Predictions of a model fitted to DFT (not calculations):

At the ML-r²SCAN level, LaSbS$_{3}$ (Pnma) shows an electron band mass of 0.6 m₀.
According to ML-r2SCAN+rVV10, CdRb$_{4}$Br$_{2}$F$_{4}$ (Pmc2$_{1}$) has an electron band mass of 0.5 m₀.
According to ML-r²SCAN, GaAg$_{2}$CsF$_{6}$ (R$\bar{3}$) has an electron band mass of 0.5 m₀.
According to ML-r²SCAN, Zr$_{5}$CaSr$_{4}$O$_{15}$ (I$\bar{4}$2m) has an electron band mass of 0.7 m₀.
At the ML-r²SCAN level, NdP5O14 (P-1) shows an electron band mass of 0.6 m₀.
According to ML-r2SCAN+rVV10, NpCaAtBr$_{6}$Cl$_{3}$ (R$\bar{3}$) has an electron band mass of 20 m₀.
According to ML-r2SCAN+rVV10, without spin-orbit coupling, over all directions, AsP$_{3}$N$_{4}$ (Pbca) has an electron band mass of 1.0 m₀.
At the ML-r2SCAN, without spin-orbit coupling, over all directions level, Cd4BeS5 (P63mc) shows an electron band mass of 0.21 m₀.
At the ML-r²SCAN level, Ni$_{3}$ZnCa$_{4}$S$_{4}$O$_{4}$ (Cc) shows an electron band mass of 5 m₀.
At the ML-r²SCAN level, Rh$_{5}$TlS$_{8}$ (C2/m) shows an electron band mass of 1.2 m₀.
According to ML-r2SCAN+rVV10, TeH16C4Se4SF6 (P-1) has an electron band mass of 1.9 m₀.
According to ML-r²SCAN, NaAcC$_{2}$N$_{4}$ (I422) has an electron band mass of 0.7 m₀.
According to ML-r2SCAN+rVV10, HgMg$_{2}$Se$_{2}$ (P3c1) has an electron band mass of 0.3 m₀.
At the ML-r²SCAN level, PrLaNa$_{4}$O$_{5}$ (C2/c) shows an electron band mass of 0.5 m₀.
According to ML-r²SCAN, HfZr3Ti11O30 (P-31m) has an electron band mass of 2.7 m₀.
At the ML-r2SCAN+rVV10 level, AlMgCsAs$_{2}$ (C2/m) shows an electron band mass of 0.4 m₀.
According to ML-r2SCAN+rVV10, V$_{2}$NaKSe$_{6}$ (Pca2$_{1}$) has an electron band mass of 3 m₀.
At the ML-r²SCAN level, HgCeRbO$_{3}$ (Cm) shows an electron band mass of 2.4 m₀.
At the ML-r2SCAN+rVV10 level, C$_{8}$H$_{5}$BF$_{3}$AuO$_{4}$ (P$\bar{1}$) shows an electron band mass of 3 m₀.
At the ML-r2SCAN+U level, MoSr$_{3}$NaO$_{6}$ (C2/c) shows an electron band mass of 2.4 m₀.
At the ML-r2SCAN+rVV10 level, CaMg$_{2}$BaSe$_{4}$ (P2/m) shows an electron band mass of 0.5 m₀.
According to ML-r²SCAN, Bi$_{2}$NbTaRa$_{8}$O$_{16}$ (C222$_{1}$) has an electron band mass of 1.1 m₀.
At the ML-r²SCAN level, OsCa$_{18}$O$_{19}$ (R$\bar{3}$) shows an electron band mass of 2.6 m₀.
According to ML-r2SCAN+rVV10, ThSe$_{2}$ICl (P1) has an electron band mass of 1.6 m₀.